Predictions of a model fitted to DFT for known or invented materials (not first-principles results):

Calculations on a (210)-oriented surface of Ca4SeS3 (Pm-3m) (from the bulk band edges) with ML-r2SCAN+rVV10 yield an electron affinity (EA) of 2.40 eV.
With ML-r2SCAN, we obtain for a (20-1)-oriented surface of Zn2RuF8 (C2/m) (from the bulk band edges) an electron affinity (EA) of 6.91 eV.
Calculations on a (010)-oriented surface of Li2TeS3 (Cc) (from the bulk band edges) with ML-r2SCAN yield an electron affinity (EA) of 3.81 eV.
Calculations on the (11-20) surface of BeO (P3221) (from the bulk band edges) with ML-HSE06 yield an electron affinity (EA) of -0.54 eV.
Calculations on a (010)-oriented surface of Li3Al9In3AgS20 (Pmc2_1) (from the bulk band edges) with ML-r2SCAN yield an electron affinity (EA) of 4.15 eV.
Calculations on the (031) surface of MgPo2O5 (Pbcn) (from the bulk band edges) with ML-HSE06 yield an electron affinity (EA) of 3.22 eV.
Calculations on a (001)-oriented surface of barium orthostannate (Ba2SnO4) (P4_2/ncm) (from the bulk band edges) with ML-r2SCAN yield an electron affinity (EA) of 0.55 eV.
Calculations on a (100)-oriented surface of TiCuCdSiSe4 (I-4) (from the bulk band edges) with ML-HSE06 yield an electron affinity (EA) of 4.09 eV.